Machine-learning estimates, not calculations

ML-predicted HSE06 gives K on the Hf site paired with Ta on the Hf site in monoclinic HfO2 (P21/c) (remark: shallow levels aren't counted) a location of ε(-2/-3) above the valence band edge of 5.24 eV.

ML-predicted HSE06 gives an extra, interstitial Be atom next to an extra, interstitial Cl atom in wurtzite AlN a binding energy of the complex formed via Be_i(+2) + Cl_i(-1) → Be_i–Cl_i(+1) of 2.04 eV.

estimated HSE06 gives the first-neighbour pair formed by substitutional Al on the In site and a single In vacancy in CuAu-I ordered InGaAs2 (an ordered alloy) (remark: shallow levels aren't counted) a transition level above valence band (-1/-2) of 0.44 eV.

estimated HSE06 gives the Se_F-V_F pair [0] in CaF2 (Fm-3m) (fluorite-type) a kinetic barrier to long-range diffusion of 2.33 eV.